Every entry in this file is a machine-learned estimate of what the listed functional would return, not a calculated or measured result. Some random noise has been added.

The table lists the ML-r2SCAN+rVV10 work of separation (relaxed, with the impurity staying on whichever surface gives the lower energy) for the Tl(0001)/KBr(001) (rock salt structure) junction incorporating a sheet density of 4.7e14 Al atoms per cm² (remark: this method failed a lab check: a work of adhesion's change between two substrates) as 0.14 J/m².
As for C at an interstitial site adjacent to a single Au interstitial in SiGe (remark: all defects neutral), the pair binding energy with ML-HSE06 comes out at 1.7 eV.
The entry for the Cu interstitial adjacent to a single Co atom replacing Si in silicon records the ML-HSE06 defect-pair binding energy (all species neutral, positive for attraction) as 2.06 eV.
The table lists the ML-r2SCAN dopant segregation energy (positive if the dopant prefers the semiconductor interior to every interface site) for H at an interstitial site at the interface of Cr3Si on SiGe(110) (remark: an idealized interface) as -1.58 eV.
Modelling substitutional C on the Si site placed at the LaRh3 (relaxed from COD 1539391)-on-Si(111) interface (remark: an idealized interface) with ML-r2SCAN, one finds that the interfacial segregation energy is about -1.0 eV.
ML-r2SCAN work of separation (relaxed separated slabs minus the joined interface, per unit area, with the impurity on its preferred side) for the Pb(111)/V-ended 211 MAX-type V2AlC(0001) boundary decorated with 1.1e15 H atoms per square centimetre (remark: not checked against measurements): 0.8 J/m².
System: the TiN(001)/quartz-type SiO2(0001) interface after the addition of a sheet density of 1.3e15 P atoms per cm² (remark: not checked against measurements); functional: ML-r2SCAN; work of adhesion (energy per area to part the interface into relaxed surfaces, leaving the impurity where the energy is lower): about 0.07 J/m².
We report the ML-r2SCAN interface segregation energy (lowest-energy interface site minus semiconductor bulk site) for an interface between TiN (rock salt) and Si(110) containing the Ge-on-Si substitution (remark: an idealized interface) as about 0.1 eV.
Note that the ML-HSE06 neutral-pair binding energy (positive when the pair is more stable than its separate neutral parts) for the nearest-neighbour pair of a substitutional Cr atom and Mn at a site normally held by Ge in Ge is 2.17 eV.
Turning to one Cr atom in an interstitial position sitting between the Gd film and the SiGe(001) surface (remark: an idealized interface), the ML-r2SCAN segregation energy (dopant energy at the best interface site minus that inside the semiconductor) amounts to -4.31 eV.
The ML-r2SCAN number for the segregation energy per atom (most stable interface position minus a position inside the semiconductor) of an interstitial H atom at the interface of Si(001) with an overlayer of Y5Ge3 (remark: an idealized interface) is -1.19 eV.
Entry for the HfW2/Ge(001) interface with the S-on-Ge substitution (remark: an idealized interface): ML-r2SCAN segregation energy = -3.1 eV.
